Estimates for ideal, clean interfaces

| compound | functional | remark | work of separation per unit area [J m⁻²] |
|---|---|---|---|
| Ag₂SO₄ (111) [Fddd] with a WC (101̄0) [P6̄m2] overlayer | surrogate r2SCAN+rVV10 | this method failed a lab check: work of separation | 1.3 |
| ZrN (100) [Fm3̄m] with a VB₂ (101̄1) [P6/mmm] overlayer | surrogate r2SCAN+rVV10 | - | 2.1 |
| Sr₂GeSe₄ (100) [Ama2] with a ZrSe₃ (001) [P2₁/m] overlayer | surrogate r2SCAN+rVV10 | - | 0.3 |
| Fdd2 Ba3P4(110) on Pa-3 PtAs2(100) | surrogate r2SCAN+rVV10 | - | 1.3 |
| Mo₃B₂ (100) [P4/mbm] with a TaIr₃ (100) [Pm3̄m] overlayer | surrogate r2SCAN+rVV10 | - | 5.7 |
| AcOCl (001) [P4/nmm] with a SrZrO₃ (001) [Pnma] overlayer | surrogate r2SCAN+rVV10 | - | 0.7 |
| Mo₃Ga (111) [Pm3̄n] with a Nb₃Ge (100) [Pm3̄n] overlayer | surrogate r2SCAN+rVV10 | - | 4.7 |
| I4/mmm MoSi2(001) on I4/mcm Ta2Si(211) | surrogate r2SCAN+rVV10 | - | 3.7 |
| LaMg (100) [Pm3̄m] with a Mo₃Ge (100) [Pm3̄n] overlayer | surrogate r2SCAN+rVV10 | - | 2.8 |
| PrCd (100) [Pm3̄m] with a WSi₂ (101) [I4/mmm] overlayer | surrogate r2SCAN+rVV10 | - | 3.1 |
| Ni₃B (010) [Pnma] with a MoC (112̄0) [P6̄m2] overlayer | surrogate r2SCAN+rVV10 | - | 4.6 |
| F-43m InAs(110) on I4/mmm OsAl2(101) | surrogate r2SCAN+rVV10 | - | 1.9 |